Within ML-r²SCAN+rVV10 with HSE06 band edges, the point defect V$_{Se}$ in trigonal Al$_{2}$Ca$_{2}$Se$_{5}$ (space group P$\bar{3}$m1) (in the growth that favours it most) (remark: further charges may be stable) is found to have an E$_{form}$ (E$_{F}$ at midgap) of 0.79 eV.